Output of a DFT surrogate for materials that may not exist

We ran ML-r²SCAN on tetragonal BaVC (P4/nmm, tetragonal) and found that its estimated E_gap is 0.00 eV. We ran ML-r²SCAN on orthorhombic VW₃Mo₄ (Pmmm, orthorhombic) and found that its estimated E_gap is 0.00 eV. We ran ML-r²SCAN on tetragonal Mn₂CoRh₆Ga₂Ge (P4̄, tetragonal) and found that its estimated E_gap is 0.00 eV. When monoclinic MnW₄Cr (C2/m, monoclinic) is calculated with ML-r²SCAN, the estimated E_gap is 0.00 eV.